Learned estimates of DFT results for known or invented materials (not calculations):

We ran ML-r2SCAN and HSE06 on triclinic CuB₂Cr₄O₁₆ (space group P-1) and found that its ionic dielectric constant ε_ion is 3.46.
When BaLaO(VO4) (space group P-1) is calculated with ML-r2SCAN meta-GGA, the total integrated IR intensity is 7105 km/mol.
We ran ML-GW (G0W0@r2SCAN) on monoclinic ScNb₃O₉ (space group P2₁/m) and found that its estimated smallest direct band-gap energy E_g,dir is 4.72 eV.
When triclinic AmSb₇Se₈Br₈ (space group P1) (at 300 K) is calculated with ML-r2SCAN+rVV10, the median mean free path Λ of thermal energy carriers is 10.0 nm.
When the O_P defect in cubic Ga₈As₇P (space group F-43m) is calculated with ML-DD-RSH-CAM (remark: further charges may be stable), the E_CBM - E(0/-) is 0.45 eV.
We ran ML-r2SCAN meta-GGA on orthorhombic Na₂CrN₂ (space group Ibam) and found that its speed of sound (transverse waves) is 3.10 km s⁻¹.
We ran ML-DFT (PBEsol) on WCo2B4 (space group Immm) and found that its unsigned degree of spin polarisation at E_F is 2.8 %.
We ran ML-r2SCAN meta-GGA on tetragonal Hf₂Pd₂GaAs (space group I-42d) and found that its estimated volume deformation potential of the minimum direct band gap is -1.10 eV.
We ran ML-r2SCAN+rVV10 on amorphous Ba38Si23Cu20B19 oxide (remark: a learned potential made the glass) and found that its average cation coordination is 5.25.
When hexagonal ThNi₂H₆ (space group P-62m) is calculated with ML-r2SCAN meta-GGA, the electronic density of states at the Fermi level N(E_F) is 0.213 per eV per atom.
We ran ML-r2SCAN with HSE06's shift on amorphous Al68Si32 oxynitride with 14% N (remark: a learned potential made the glass; this method failed a lab check) and found that its refractive index at 633 nm is 1.686.
When tetragonal SrLu₆ScGeC₃ (space group I4/mmm) is calculated with ML-r2SCAN meta-GGA, the opaque-surface solar absorptance α_sol is 55.8 %.
We ran ML-r2SCAN meta-GGA on AgVF6 (space group P-1) and found that its estimated E_g (with SOC) is 0.99 eV.
When Y2CoCl8 (space group C2/m) is calculated with ML-r2SCAN+U, the elastic modulus c44 is 10.1 GPa.
When orthorhombic La₃As₄ (space group Fdd2) is calculated with ML-r2SCAN+rVV10, the net spin moment is 0.000 Bohr magnetons per atom.
We ran ML-r2SCAN meta-GGA on monoclinic MoTeO₆ (space group P2₁/c) and found that its E_coh is 4.58 eV per atom.
We ran ML-r2SCAN meta-GGA on trigonal Li₁₇Au₃Sn₆ (space group P31m) and found that its ε″ (interband, 5 eV) is 5.70.
We ran ML-r2SCAN meta-GGA on Na3AlF6 (space group C2/c) and found that its atomic volume is 11.9 Å^3/atom.
When the O_As defect in tetragonal BeCdSn₂As₄ (space group I-4) (in the growth that favours it most) is calculated with ML-r2SCAN+rVV10 with HSE06 band edges (remark: further charges may be stable), the ΔE_f(q = 0) with the Fermi energy at the VBM is 3.56 eV.
When Te5Ru3Pt3C (space group Pm-3m) is calculated with ML-r2SCAN+rVV10, the unsigned degree of spin polarisation at E_F is 7.3 %.
When cubic SrCo₃In₄O₁₂ (space group Im-3) is calculated with ML-r2SCAN meta-GGA, the ε″ (interband, 0.75 eV) is 2.19.
When cubic Mn₅PdIn₄ (space group Fm-3m) is calculated with ML-r2SCAN meta-GGA, the magnetization is 0.011 T.
When tetragonal TiMnNi₂Pt₂Au₂ (space group P-4m2) is calculated with ML-r2SCAN meta-GGA, the absorption cross section per unit volume of a small sphere in water from 400 to 700 nm is 10.1 μm²/μm³.
We ran ML-HSE06+D3 on tetragonal BeGa₂Se₄ (space group I-42m) and found that its crystallographic density D_x is 5.13 g/cm^3.